Estimates, from a fitted model

Columns: ML-estimated thermal conductivity [W/(cm K)]; ML-estimated volume per atom [Å³ per atom]; ML-estimated linear thermal expansivity [ppm/K]; ML-estimated shear modulus μ [GPa]
NbNa7As4 = 0.0147, 25, 27.9, 14.4
SnGaS3 = 0.0149, 23, 10.6, 17.3
Eu1.83Ta6Nb9O32 = 0.0247, 12.3, 6.1, 82
Bi2YbBa2 = 0.0088, 40, 16.9, 17.4
CrBrO3 [P63] = 0.0223, 18.5, 31.4, 7.7
ZnSnP0.82As1.18 = 0.0304, 24, 7.5, 35.7
Sc1.16Yb0.84Si2O7 = 0.051, 12.0, 4.0, 71
TiRhP = 0.087, 13.7, 9.4, 103